Estimates, from a fitted model

For each compound: ML-estimated thermal conductivity [W/mK]; ML-estimated linear thermal expansion coefficient [10⁻⁶/K]; ML-estimated heat of formation [eV/at.]
Yb2FeSi7Ni13 7.1 11.8 -0.60
Fe3Al5Se12 2.76 11.1 -0.84
NiHfSb 11.0 10.9 -0.67
AgHg2V0.05P0.95O4 0.89 18.2 -1.36
AlAgSeO 1.08 11.2 -1.45
LaSr4B3O10 1.48 9.4 -3.24
Mn4Sr21Si18 1.65 15.0 -0.47
ordered K0.5Na1.5Se 2.63 31.4 -1.26
ordered Sn0.75Si0.25Au2 18.9 18.5 -0.10
GaSr2PN4 3.51 9.2 -1.06
BiS0.9Se0.1I 0.65 22.2 -0.40
AgNaTe 0.61 28.7 -0.60
Li0.78Ag0.22InSe2 2.15 11.3 -0.84
Bi3Cr4O15N 1.61 10.8 -1.59
Mg2Sn0.8Ge0.2 3.76 16.0 -0.29
EuCsS2O8 2.67 15.7 -2.26
CoBO2 10.1 8.2 -1.95
ZrZnN 22.4 9.7 -1.17
CdSiP1.96Ge0.04 (No. 122) 11.0 5.2 -0.28
As2MgO5.7Br0.3 4.80 9.8 -1.87
O0.94S0.06Zn 15.6 5.0 -1.78
Ta2Pt0.2Pd0.8S6 12.4 11.7 -0.91
Cs2S4Te 0.60 30.9 -0.76
Si0.9Sn0.1C 90 2.7 -0.25